Within ML-r2SCAN+rVV10, Sr0.53Al0.32Hf0.15O0.95N0.24 glass (remark: a learned potential made the glass) is found to have a volumetric mass density of 4.89 g/cc.

La51Se38S11 glass was studied in ML-r2SCAN+rVV10 (remark: a learned potential made the glass), where its volumetric mass density equals 5.91 g/cc.

Ge30Se30S27B13 glass was studied in ML-r2SCAN+rVV10 (remark: a learned potential made the glass), where its volumetric mass density equals 3.61 g/cc.

amorphous Hf39Te38Al23 oxide was studied in ML-r2SCAN+rVV10 (remark: a learned potential made the glass), where its volumetric mass density equals 6.45 g/cc.